Q: What does ML-r2SCAN+rVV10 give for bilayer CdC4H2O4(H2O)2 (remark: this method failed a lab check)?
A: The work of separation is 0.580 J/m².

Q: What does ML-r2SCAN+rVV10 give for (Ga2O3)0.29(ZnO)0.581(SnO2)0.129 glass (remark: a learned potential made the glass)?
A: The Young modulus is 106 GPa.

Task: estimate the ML-r2SCAN+U+rVV10 result for Ba2SrY2Cu2RuO10 (space group C2/m).
Answer: modulus of rigidity (G) 63 GPa

Q: What does ML-RPBE give for the (010) surface of DyVB4 (space group Pbam)?
A: The O adsorption energy (RPBE) is -2.17 eV.

Task: estimate the ML-r2SCAN+rVV10 result for TiNb2 (space group P2_1/m).
Answer: bulk modulus K 156 GPa

Task: estimate the ML-r2SCAN+rVV10 result for RbTlSiAs2 (space group P-1).
Answer: formation energy -0.37 eV atom⁻¹

Q: What does ML-HSE06 + SOC give for MgTe/Mg0.4375Cd0.5625Te on CdTe(001) (remark: this method failed a lab check)?
A: The conduction band offset ΔEc (positive if lower in the first layer) is -0.62 eV.

Q: What does ML-r2SCAN+rVV10 give for Fr4BaCl6 (space group P-3m1)?
A: The bulk modulus K is 16.1 GPa.

Task: estimate the ML model of a dielectric-dependent hybrid + SOC result for Y0.5Bi0.5ScO3/K0.5Ag0.5NbO3 on KTa0.5Sb0.5O3(001) (remark: this method failed a lab check).
Answer: valence band offset ΔEv (positive if lower in the second layer) 0.52 eV

Task: estimate the ML-r2SCAN+rVV10 with HSE06 band edges result for a Ba3V2O8(0001) [R-3m]/Zr3GeO8(001) [I-42m] stack.
Answer: valence band offset ΔEv (positive if lower in the substrate) 0.81 eV

Task: estimate the ML-HSE result for Ba_N in BaCN2 (space group R-3m) (remark: further charges may be stable).
Answer: (0/-1) charge transition level above the VBM 3.44 eV

Task: estimate the ML-r²SCAN result for the (010) surface of Zn2Be3Si5N10 (space group Pc).
Answer: γ_surf 2.29 J/m²

Q: What does ML-r2SCAN+rVV10 give for Ba4Cu2I3ClO4 (space group P2_1/c) (remark: without LO-TO splitting)?
A: The highest phonon wavenumber at q = 0 (without LO–TO splitting) is 556 cm-1.

Task: estimate the ML-r2SCAN+rVV10 result for 1L PbI2 contacted by TiSe2.
Answer: unrelaxed W_sep 0.20 J/m²

Q: What does ML-r²SCAN give for HfRh (space group P4/mmm)?
A: The ωp is 6.74 eV.

Q: What does ML-r2SCAN+rVV10 give for Sr8Sb8Se84 glass (at.%) (remark: a learned potential made the glass)?
A: The formation energy per atom is -0.14 eV atom⁻¹.

Task: estimate the ML-r²SCAN result for the V2Ga5/Ge(001) metal-semiconductor junction.
Answer: interface energy 1.05 J/m²

Q: What does ML-r2SCAN+U give for the (100) surface of Ca2Mg3O8 (space group C2/m) (from the bulk band edges)?
A: The IP is 3.90 eV.

Q: What does ML-r²SCAN give for the (01-15) surface of BeB12C2 (space group R-3m)?
A: The γ_surf is 2.92 J/m².

Q: What does ML-r2SCAN+rVV10 give for TiSi(110) [Pnma]/SnO2(100) [P4_2/mnm] (remark: this method failed a lab check)?
A: The work of separation is 2.58 J/m².

Q: What does ML-RPBE give for the (011) surface of Cu8AlGe2 (space group Immm)?
A: The O adsorption energy (RPBE) is 0.30 eV.

Task: estimate the ML-r2SCAN+rVV10 result for Pb and Sn on each other's sites in Pb7SnSe8 (space group Fm-3m) (charge: 0).
Answer: defect formation energy E_form of a closely spaced antisite pair -0.03 eV

Task: estimate the ML-r²SCAN result for Tl3InSi3O12 (space group P-1).
Answer: predicted band gap Eg 1.49 eV

Task: estimate the ML-r²SCAN result for the (Cu_Mn + Mn_Cu) defect complex in La2CuMnS5 (space group Cmc2_1) (charge: 0).
Answer: defect formation energy E_form of a closely spaced antisite pair 0.33 eV